# Approximate values from a learned model for known or invented materials (not first-principles results)

With ML-HSEsol, we obtain for rhombohedral cesium thulium telluride CsTmTe$_2$ (R$\bar{3}$m, #166) (remark: 4f levels left out) a predicted band gap of 1.85 eV.

Calculations on triclinic Ta$_5$TiNb$_6$Ir$_3$C$_9$ (P1, #1) with ML-r2SCAN meta-GGA yield a plasma frequency of 3.00 eV.